Neural-network predictions (not first-principles results).

When Pd(001) on Na2O(111) (antifluorite structure) is calculated with ML-r2SCAN+rVV10 (remark: this method failed a lab check), the work of separation is 0.8 J/m².
When Cd(0001) on BaO-ended BaZrO3(001) (cubic perovskite structure) is calculated with ML-r2SCAN+rVV10 (remark: this method failed a lab check), the work of separation is 0.6 J/m².
When a Tl (0001)/SrF₂ (111) stack is calculated with ML-r2SCAN+rVV10 (remark: this method failed a lab check), the work of separation is 0.3 J/m².
When K(110) on Li3PO4(110) (lithiophosphate structure) is calculated with ML-r2SCAN+rVV10 (remark: this method failed a lab check), the work of separation is 0.2 J/m².
We ran ML-r2SCAN+rVV10 on a Pb (111)/Y₂SiO₅ (−111) stack (remark: this method failed a lab check) and found that its work of separation is 0.6 J/m².
When a Pb (001)/La₂SiO₅ (100) stack is calculated with ML-r2SCAN+rVV10 (remark: this method failed a lab check), the work of separation is 0.5 J/m².
When Mo(110) on W-ended W2B(001) (CuAl2 structure) is calculated with ML-r2SCAN+rVV10 (remark: this method failed a lab check), the work of separation is 6.0 J/m².
We ran ML-r2SCAN+rVV10 on a Sr (111)/Sr-terminated SrZrO₃ (101) stack (remark: this method failed a lab check) and found that its work of separation is 0.9 J/m².
We ran ML-r2SCAN+rVV10 on a CoAl (110)/Ta-terminated tungsten carbide-type TaN (0001) stack (remark: this method failed a lab check) and found that its work of separation is 5.2 J/m².
When a Sn (100)/CaCO₃ (10−14) stack is calculated with ML-r2SCAN+rVV10 (remark: this method failed a lab check), the work of separation is 0.4 J/m².
When Ca(111) on MoO2(100) (tugarinovite structure) is calculated with ML-r2SCAN+rVV10 (remark: this method failed a lab check), the work of separation is 2.6 J/m².
When an In (101)/SnO₂ (101) stack is calculated with ML-r2SCAN+rVV10 (remark: this method failed a lab check), the work of separation is 1.4 J/m².